Estimates for ideal, clean interfaces

With ML-estimated r2SCAN+rVV10, we obtain for CoGe(001) [C2/m] on SiC(111)B [F-43m] (remark: this method failed a lab check: work of separation) a work of separation of 3.62 J/m².

Calculations on V3B4(110) [Immm] on BaH2(001) [Pnma] with ML-estimated r2SCAN+rVV10 (remark: this method failed a lab check: work of separation) yield a work of separation of 1.94 J/m².

Calculations on Ni3Sn4(20-1) [C2/m] on TaMoN(001) [P4/nmm] with ML-estimated r2SCAN+rVV10 yield a work of separation of 1.52 J/m².

With ML-estimated r2SCAN+rVV10, we obtain for Ti2GaN(0001) [P6_3/mmc] on Cr3C(010) [Pnma] a work of separation of 5.89 J/m².

Calculations on Ru2B3(10-12) [P6_3/mmc] on PrCd(100) [Pm-3m] with ML-estimated r2SCAN+rVV10 yield a work of separation of 3.57 J/m².

With ML-estimated r2SCAN+rVV10, we obtain for MnPt(110) [P4/mmm] on Co2Si(001) [Pnma] a work of separation of 3.69 J/m².

With ML-estimated r2SCAN+rVV10, we obtain for a film of CuPd(110) on rock salt-type HfN(001) (remark: this method has passed no lab check, and failed one on pairs that react) a work of separation of 3.38 J/m².

With ML-estimated r2SCAN+rVV10, we obtain for CoSi(100) [P2_13] on AlB2(10-11) [P6/mmm] a work of separation of 2.63 J/m².

Calculations on Ta(110) on Si2N2O(110) (sinoite structure) with ML-estimated r2SCAN+rVV10 (remark: this method failed its lab check) yield a work of separation of 2.64 J/m².

With ML-estimated r2SCAN+rVV10, we obtain for Y2O3(110) [Ia-3] on LaYO3(100) [Pnma] a work of separation of 1.49 J/m².

With ML-estimated r2SCAN+rVV10, we obtain for Mo5Si3(101) [I4/mcm] on Al(111) [Fm-3m] a work of separation of 3.38 J/m².

With ML-estimated r2SCAN+rVV10, we obtain for a film of Rh(001) on TiO2(101) (rutile type) (remark: this method failed a lab check: a work of adhesion's change between two substrates) a work of separation of 1.85 J/m².